{"compound": "V4CTe5", "space_group": "C2/m, no. 12", "method": "ML-DFT-r2SCAN", "speed of sound (longitudinal) [km/s]": 3.18}
{"compound": "LaGaSi", "space_group": "Cmcm, no. 63", "method": "ML-DFT-r2SCAN", "speed of sound (longitudinal) [km/s]": 4.98}
{"compound": "HfTa5Mo4", "space_group": "P4/mmm, no. 123", "method": "ML-DFT-r2SCAN", "speed of sound (longitudinal) [km/s]": 4.55}
{"compound": "TaFeCuRu", "space_group": "P4/mmm", "method": "ML-DFT-r2SCAN", "speed of sound (longitudinal) [km/s]": 5.26}
{"compound": "LaAgSnS3", "space_group": "P21/m, no. 11", "method": "ML-r2SCAN+rVV10", "speed of sound (longitudinal) [km/s]": 3.69}
{"compound": "ScPd3Au2", "space_group": "Cmmm", "method": "ML-DFT-r2SCAN", "speed of sound (longitudinal) [km/s]": 4.23}
{"compound": "TiCoPtCu", "space_group": "Pmmm, no. 47", "method": "ML-DFT-r2SCAN", "speed of sound (longitudinal) [km/s]": 5.33}
{"compound": "Pd4AgZn5", "space_group": "P4/mmm, no. 123", "method": "ML-DFT-r2SCAN", "speed of sound (longitudinal) [km/s]": 4.55}
{"compound": "Sr2Li2Hf5Se8", "space_group": "Pnnm, no. 58", "method": "ML-r2SCAN+rVV10", "speed of sound (longitudinal) [km/s]": 4.34}
{"compound": "Cu6GeNbS8", "space_group": "P63mc, no. 186", "method": "ML-DFT-r2SCAN", "speed of sound (longitudinal) [km/s]": 4.81}
{"compound": "ordered Ba0.25Sr0.75La", "space_group": "Pmn21, no. 31", "method": "ML-DFT-r2SCAN", "speed of sound (longitudinal) [km/s]": 2.57}
{"compound": "Ca4Sn4O11", "space_group": "P1", "method": "ML-DFT-r2SCAN", "speed of sound (longitudinal) [km/s]": 6.39}
{"compound": "K12Rb12Mo11O45", "space_group": "Ima2", "method": "ML-DFT-r2SCAN", "speed of sound (longitudinal) [km/s]": 3.52}
{"compound": "YCr4Ga8", "space_group": "I4/mmm, no. 139", "method": "ML-DFT-r2SCAN", "speed of sound (longitudinal) [km/s]": 4.94}
{"compound": "Ba2NiRh", "space_group": "R3m, no. 160", "method": "ML-r2SCAN+rVV10", "speed of sound (longitudinal) [km/s]": 2.39}
{"compound": "Y2Rh4GeP3", "space_group": "Pmm2", "method": "ML-DFT-r2SCAN", "speed of sound (longitudinal) [km/s]": 5.65}
{"compound": "Mg2HfPt", "space_group": "F-43m, no. 216", "method": "ML-DFT-r2SCAN", "speed of sound (longitudinal) [km/s]": 4.43}
{"compound": "C7H7NO4S", "space_group": "P21/c, no. 14", "method": "ML-DFT-r2SCAN", "speed of sound (longitudinal) [km/s]": 3.91}
{"compound": "HfZrGaBiPt12", "space_group": "P4/mmm", "method": "ML-DFT-r2SCAN", "speed of sound (longitudinal) [km/s]": 4.11}
{"compound": "Hf2ZrAl3", "space_group": "P4/mmm, no. 123", "method": "ML-DFT-r2SCAN", "speed of sound (longitudinal) [km/s]": 5.12}
{"compound": "Ti4Si18SnMo8", "space_group": "F-43m", "method": "ML-DFT-r2SCAN", "speed of sound (longitudinal) [km/s]": 7.89}
{"compound": "SrHfPt2", "space_group": "P4/mmm, no. 123", "method": "ML-DFT-r2SCAN", "speed of sound (longitudinal) [km/s]": 3.52}
{"compound": "YMgZnAl", "space_group": "F-43m, no. 216", "method": "ML-DFT-r2SCAN", "speed of sound (longitudinal) [km/s]": 5.40}
{"compound": "In2IrMgAl4", "space_group": "Amm2", "method": "ML-DFT-r2SCAN", "speed of sound (longitudinal) [km/s]": 4.80}